| crystal | space group | case | functional | remark | result |
|---|---|---|---|---|---|
| monoclinic C14H16N2 | P21/c | - | ML-r²SCAN+rVV10 | - | formation energy -0.03 eV per atom |
| BaSnO3/Ba0.5Pb0.5TiO3 on K0.5Na0.5NbO3(001) | - | - | an ML model of a dielectric-dependent hybrid+SOC | this method failed a lab check | hole barrier from the first layer into the second -1.53 eV |
| orthorhombic Pr8AsPCl2O16(120) surface | Pmn21 | from the bulk band edges | ML-HSE | 4f levels left out | ionization potential 5.93 eV |
| cubic Pt16Sn7Ni7Co7(100) surface | P-43m | - | ML-r²SCAN | - | work function 4.80 eV |